Estimates, from a fitted model

# ML-estimated band gap [electron-volts]; ML-estimated highest phonon frequency [cm⁻¹]; ML-estimated heat of formation [eV/atom]
BaSrZn9Ag2As8: 0.72 238 -0.50
Tb2Ag2Te3Se: 1.2 178 -1.11
Zr0.96Sn0.04O2: 5.4 741 -3.75
HoBrO: 5.6 517 -3.29
CsTi0.38W1.62O6: 3.4 1019 -2.43
Ba4Co3AsO12 [R-3m]: 1.3 751 -2.19
S0.15N0.85: 3.9 2168 0.75
Cs2TeBr4F2: 2.5 371 -1.62
Y0.94Sc0.06N: 1.7 375 -1.95
HgOBr: 2.4 610 -0.43
Gd3.51Sc0.49S6: 2.1 347 -2.31
K2Ce(AsO4)2: 2.7 898 -2.28
RbNbS2O7: 3.8 1135 -1.98
RbSr4V5S6O29: 2.3 1197 -2.33
Ti0.05Y0.95HO2: 5.0 2258 -2.89
Eu2Ti0.1Ta0.9O4 [I4/mmm]: 1.1 619 -3.32